compound & space group & theory & hole effective mass m$_{h}$* [m_e] \\
\hline
YHf$_{5}$Zr$_{10}$O$_{29}$F & P1 & ML-DFT (r2SCAN) & 6.3 \\